ML-r2SCAN+rVV10 with HSE06 band edges predicts that 1L GaTe on a TaSe<sub>2</sub> electrode (remark: this method failed a lab check) has an electron Schottky barrier of 1.66 eV.
ML-r²SCAN predicts that CuAl2VN4 (space group I-42m) has a shear modulus of elasticity of 87 GPa.
ML-r²SCAN predicts that the (101) surface of NaLiSrMgF6 (space group Pc) has an ionisation energy of 7.74 eV.
ML-r2SCAN+rVV10 gives I4/mcm Fe2B(001) on P42/mnm IrO2(110) (remark: this method failed a lab check) a work of separation W<sub>sep</sub> of 3.63 J m⁻².
ML-r²SCAN predicts that GaSeCN (space group P6<sub>3</sub>/mmc) (temperature: 300) has a Tr(κ<sub>L</sub>)/3 of the isotopically pure material at 300 K (BTE, r2SCAN functional) of 10.8 W/(m·K).
ML-r2SCAN with HSE06 band edges gives YCu<sub>5</sub> on GaN (10-10) (remark: this method failed a lab check) an electron Schottky barrier of 0.92 eV.
ML-r2SCAN+rVV10 gives a (01-18) slab of ZnDySbTe (space group R3m) a surface energy per unit area of 0.61 J m⁻².
ML-GGA-PBEsol predicts that Sr<sub>23</sub>BeZr<sub>4</sub>O<sub>32</sub> (space group Cm) has a formation energy of -2.92 eV atom⁻¹.
ML-r²SCAN gives Ba<sub>5</sub>V<sub>3</sub>O<sub>12</sub>Br (space group P6<sub>3</sub>/m) (300 K) an isotopically pure lattice thermal conductivity of 1.03 W/(m·K).
ML-r²SCAN gives Al with Ga in solid solution (400 K) a free energy change per solute atom on segregation from the bulk to grain boundaries of -0.24 eV.
ML-GGA-PBEsol predicts that Ti<sub>36</sub>AsGe<sub>17</sub>N<sub>18</sub> (space group P-6m2) has a bulk modulus of 183 GPa.
ML-r²SCAN gives Sn<sub>5</sub>Ge<sub>4</sub> (space group P-3) a predicted band gap of 0.00 eV.
ML-r²SCAN gives InGa5Sn4 (space group P4/mmm) a predicted band gap of 0.00 eV.
ML-r²SCAN gives Sc2Pt2AgAuIn2 (space group P-4m2) a free-carrier plasma frequency of 5.40 eV.
ML-r²SCAN predicts that Zn5Se4S (space group Imm2) (temperature: 300) has a Tr(κ<sub>L</sub>)/3 of the isotopically pure material at 300 K (BTE, r2SCAN functional) of 15.8 W/(m·K).
ML-r²SCAN gives NaLi<sub>4</sub>TaO<sub>5</sub> (space group C2/m) a hole effective mass of 2.57 mₑ.
ML-r²SCAN gives Ba<sub>6</sub>PtGeP (space group Cm) a formation energy of -0.72 eV atom⁻¹.
ML-r²SCAN gives Ca8Rh3Au2 (space group Cmmm) a free-carrier plasma frequency of 2.52 eV.
an ML model of the study of a defect (r2SCAN+rVV10, against HSE06's band edges) predicts that interstitial H in BaSrCdAs2 (space group Cmc21) (remark: further charges may be stable) has a mid-gap defect formation energy in the most favourable chemical-potential limit of 1.24 eV.
ML-r2SCANh gives Cs2AgVSe2S2 (space group Fdd2) (remark: without LO-TO splitting) a highest-frequency Γ mode without LO–TO splitting of 460 1/cm.
ML-r2SCAN+rVV10 gives non-crystalline S-Te-Ge (32 at.% Te and 21 at.% Ge, balance S) (remark: a learned potential made the glass) a Young's modulus (Y) of 16.4 GPa.
ML-r²SCAN predicts that Zr8Rh3Ag (space group P4/mmm) has a bulk modulus of 131 GPa.
ML-r2SCAN+rVV10 predicts that Bi<sub>6</sub>Te<sub>4</sub>H<sub>6</sub>O<sub>21</sub> (space group Pbcm) has a m<sub>e</sub>* of 0.97 mₑ.
ML-r2SCAN+rVV10 predicts that C<sub>12</sub>H<sub>14</sub>I<sub>4</sub>N<sub>2</sub>Pt (space group P-1) has a hole effective mass of 4.3 mₑ.
ML-r²SCAN gives Ba6Zr3Pb2S14 (space group R-3c) (remark: without LO-TO splitting) a highest-frequency Γ mode without LO–TO splitting of 354 1/cm.
ML-r²SCAN gives the point defect V<sub>O</sub>[0] in Rb<sub>2</sub>AcOsO<sub>6</sub> (space group Fm-3m) (O-rich limit) an E<sub>f</sub> of 2.58 eV.
ML-r²SCAN predicts that Ca<sub>12</sub>Mg<sub>9</sub>Ni<sub>2</sub>Sn<sub>3</sub>Au<sub>12</sub> (space group Cmmm) has a bulk modulus of 56 GPa.
ML-r2SCAN with HSE06 band edges gives the point defect Mg<sub>Sr</sub> in SrMg<sub>3</sub>(SiO<sub>3</sub>)<sub>4</sub> (space group R32) (Δμ at the growth limit of lowest defect ΔH<sub>f</sub>) (remark: further charges may be stable) a formation energy (E<sub>F</sub> = E<sub>g</sub>/2) of 0.85 eV.
ML-r²SCAN predicts that Mn<sub>3</sub>Al<sub>2</sub>Si<sub>3</sub> (space group R3m) has a formation energy of -0.19 eV atom⁻¹.
an ML model of a dielectric-dependent hybrid + spin-orbit coupling predicts that the PbZr<sub>0.75</sub>Ti<sub>0.25</sub>O<sub>3</sub>–PbZrO<sub>3</sub> heterointerface (substrate: PbSnO<sub>3</sub>(001)) (remark: this method failed a lab check) has a band offset VBM(first layer) − VBM(second layer) of 0.00 eV.
ML-r²SCAN gives ZnGeF<sub>6</sub> (space group R-3) a hole effective mass of 4.2 mₑ.
ML-r2SCAN+rVV10 predicts that a tetragonal PtS (100)/rhombohedral KHoS<sub>2</sub> (0001) stack (remark: this method failed a lab check) has a work of separation W<sub>sep</sub> of 0.67 J m⁻².